Calculated results with some random noise added

We ran approximate HSE06 on C occupying one O site and substitutional C on the O site side by side in monoclinic ZrO2 (remark: a level of C_O–C_O may be missing) and found that its +2/+1 level relative to the VBM is 3.09 eV.

We ran approximate HSE06 on the C_O-Y_Zr complex in HfZrO4 in Pc (an ordered alloy) (remark: the host may rearrange around C_O–Y_Zr(+3)) and found that its thermodynamic +3/+2 level above the valence band is 2.77 eV.

We ran approximate HSE06 on a complex of Ca occupying one Al site and interstitial Cu at nearest-neighbour separation in alpha-Al2O3 in R-3c and found that its transition level above valence band (+1/0) is 3.03 eV.